Compound	Method	Remark	Threshold voltage shift ΔV_th [V]
(Dy,Po)O_x-inserted amorphous SiO2/HfO2 (inserted cations: 75% Dy, 25% Po)	ML-r2SCAN	a learned potential made the glass; this method failed a lab check; the HfO2 is largely crystalline	-0.684
(Pm,C)O_x-inserted amorphous SiO2/HfO2 (inserted cations: 75% Pm, 25% C)	ML-r2SCAN	a learned potential made the glass; this method failed a lab check; the HfO2 is largely crystalline	-0.511
(La,Th)O_x-inserted amorphous SiO2/HfO2 (inserted cations: 75% La, 25% Th)	ML-r2SCAN	a learned potential made the glass; this method failed a lab check; the HfO2 is largely crystalline	-0.577
amorphous SiO2/HfO2 with an oxide layer of 75% Al and 25% P	ML-r2SCAN	a learned potential made the glass; this method failed a lab check; the HfO2 is largely crystalline	0.055